Properties predicted by machine learning for real and hypothetical materials (not first-principles results)

ordered Ga0.25Al0.75Sb in P-43m, no. 215, carbon atom occupying an antimony lattice site / ML-hybrid DFT (HSE06) (remark: further charges may be stable) / acceptor ionization energy (0/-) 0.05 eV
NdMoO4Br in P-1, no. 2, nitrogen atom occupying an oxygen lattice site / ML-r2SCAN with HSE06 band edges (remark: further charges may be stable; 4f levels left out) / acceptor ionization energy (0/-) 0.89 eV
NaAlSe2 in I-42d, Na vacancy / ML-r2SCAN+rVV10 with HSE06 band edges (remark: further charges may be stable) / acceptor ionization energy (0/-) 0.72 eV
calcium thiosilicate in Pnma, no. 62, chlorine atom occupying a sulfur lattice site / ML-hybrid DFT (HSE06) (remark: further charges may be stable) / acceptor ionization energy (0/-) 3.17 eV
B2As7PSe9 in Immm, no. 71, arsenic on the selenium site / ML-r2SCAN+rVV10 with HSE06 band edges (remark: further charges may be stable) / acceptor ionization energy (0/-) 0.59 eV
YCuOSe in P4/nmm, no. 129, interstitial hydrogen / ML-r2SCAN with HSE06 band edges (remark: further charges may be stable) / acceptor ionization energy (0/-) 1.17 eV
Y2InSbO7 in Imma, no. 74, antimony-site vacancy / ML-r2SCAN with HSE06 band edges (remark: further charges may be stable) / acceptor ionization energy (0/-) 1.55 eV
HgZn2Si3As6 in I212121, As vacancy / ML-hybrid DFT (HSE06) (remark: further charges may be stable) / acceptor ionization energy (0/-) 0.50 eV
antimony triiodide in R-3, no. 148, germanium atom occupying an antimony lattice site / ML-hybrid DFT (HSE06) (remark: further charges may be stable) / acceptor ionization energy (0/-) 0.66 eV
silicon disulfide in I-42d, no. 122, fluorine atom occupying a sulfur lattice site / ML-hybrid DFT (HSE06) (remark: further charges may be stable) / acceptor ionization energy (0/-) 2.94 eV
ZnMoTeO6 in P2_12_12, no. 18, nitrogen atom occupying a tellurium lattice site / ML-r2SCAN+rVV10 with HSE06 band edges (remark: further charges may be stable) / acceptor ionization energy (0/-) 1.69 eV
ScSbTe3 in P2_1/m, no. 11, arsenic atom occupying a tellurium lattice site / ML-r2SCAN+rVV10 with HSE06 band edges (remark: further charges may be stable) / acceptor ionization energy (0/-) 0.00 eV
YAl3P4 in Cm, no. 8, phosphorus-site vacancy / ML-hybrid DFT (HSE06) (remark: further charges may be stable) / acceptor ionization energy (0/-) 1.80 eV
NaMgIrH6 in P-43m, no. 215, hydrogen-site vacancy / ML-DD-RSH-CAM (remark: further charges may be stable) / acceptor ionization energy (0/-) 4.61 eV
yttrium niobate in I4_1/a, no. 88, manganese atom occupying a niobium lattice site / ML-r2SCAN with HSE06 band edges (remark: further charges may be stable) / acceptor ionization energy (0/-) 2.39 eV
zirconia in P2_1/c, no. 14, rhodium atom occupying a zirconium lattice site / ML-hybrid DFT (HSE06) (remark: further charges may be stable) / acceptor ionization energy (0/-) 1.59 eV
silicon carbide in P6_3mc, no. 186, aluminum atom occupying a silicon lattice site / ML-DFT (r2SCAN) (remark: further charges may be stable) / acceptor ionization energy (0/-) 0.31 eV
CdInSbTe in R3m, no. 160, nickel atom occupying an indium lattice site / ML-r2SCAN+rVV10 with HSE06 band edges (remark: further charges may be stable) / acceptor ionization energy (0/-) 0.27 eV
copper scandium oxide in R-3m, no. 166, bromine atom occupying an oxygen lattice site / ML-hybrid DFT (HSE06) (remark: further charges may be stable) / acceptor ionization energy (0/-) 3.05 eV
potassium gallium hydride in Pnma, no. 62, hydrogen-site vacancy / ML-r2SCAN with HSE06 band edges (remark: further charges may be stable) / acceptor ionization energy (0/-) 4.38 eV
Ag2Al2SeS3 in C2, Br on S's site / ML-hybrid DFT (HSE06) (remark: further charges may be stable) / acceptor ionization energy (0/-) 2.78 eV
ordered In0.75Al0.25P in P-43m, no. 215, nitrogen atom occupying a phosphorus lattice site / ML-hybrid DFT (HSE06) (remark: further charges may be stable) / acceptor ionization energy (0/-) 2.02 eV
BeCl2 in Ibam, Al on Be's site / ML-hybrid DFT (HSE06) (remark: further charges may be stable) / acceptor ionization energy (0/-) 5.64 eV
Ba2Y2O5 in C2/m, no. 12, potassium atom occupying a barium lattice site / ML-r2SCAN with HSE06 band edges (remark: further charges may be stable) / acceptor ionization energy (0/-) 0.92 eV